| formula | symmetry | theory | remark | highest zone-center phonon frequency [cm⁻¹] |
|---|---|---|---|---|
| LaBi2O4Cl | P4/mmm | ML-r2SCANh | without LO-TO splitting | 526 |